These calculated values have been blurred a little, so none is exact.

We consider a Hf_{Al}-N_{O} pair in rhombohedral perovskite lanthanum aluminum oxide, for which the approximate HSE06 metastable transition level below conduction band (+1/0) is 3.7 eV.
The entry for a Cl_{O}-N_{O} pair in monoclinic zirconium oxide records the approximate HSE06 metastable transition level below conduction band (+1/0) as about 3.78 eV.
Property: metastable transition level below conduction band (+3/+2); system: a C_{O}-W_{Hf} pair in baddeleyite-type hafnium dioxide (remark: C_O–W_Hf can rearrange into a lower defect); approximate HSE06 value: about 3.7 eV.
Approximate HSE06 | the point defect Ta_{Hf} in hafnium dioxide (Pca21, #29) | metastable transition level below conduction band (-1/-2) | about 0.11 eV
Note on a Sc_{Hf}-Sc_{Hf} pair in ordered Hf0.5Zr0.5O2 (Pc, #7, ordered alloy): metastable transition level below conduction band (0/-1) with approximate HSE06 is about 4.1 eV.
The entry for F on O's site next to P on Si's site in HfSiO4 (I41/amd) records the approximate HSE06 metastable transition level below conduction band (-3/-4) as about 1.51 eV.
This section concerns a Cu_{Ga}-V_{As} pair in zinc-blende gallium monoarsenide (F-43m, #216), whose metastable transition level below conduction band (+1/0) in approximate HSE06 is about 0.51 eV.
For a system consisting of a C_{N}-Zn_{Ga} pair in wurtzite gallium mononitride (P63mc, #186), the approximate HSE06 metastable transition level below conduction band (+1/0) is about 2.90 eV.
For the metastable transition level below conduction band (-2/-3) of a Sr_{Zr}-Y_{Zr} pair in monoclinic zirconium oxide, approximate HSE06 yields 3.74 eV.
Density functional theory with approximate HSE06 puts the metastable transition level below conduction band (+6/+5) for a C_{O}-C_{O} pair in alpha-aluminium oxide (R-3c, #167) (remark: C_O–C_O(+6) may not be converged; a level of C_O–C_O may be missing) at about 6.62 eV.
According to approximate HSE06, the metastable transition level below conduction band (+1/0) for a Bi_{Ge}-S_{Ge} pair in germanium-I (remark: a level of Bi_Ge–S_Ge(0) may be missing) equals 0.33 eV.
The entry for a F_{O}-Si_{Sc} pair in cubic scandium(III) oxide (Ia-3, #206) records the approximate HSE06 metastable transition level below conduction band (+2/+1) as 0.6 eV.
With approximate HSE06, the metastable transition level below conduction band (0/-1) for a Mg_{Si}-Zr_{Si} pair in alpha-quartz silicon(IV) oxide (remark: Mg_Si–Zr_Si(0) has rearranged away from the named sites; the host may rearrange around Mg_Si–Zr_Si(0)) is about 4.24 eV.
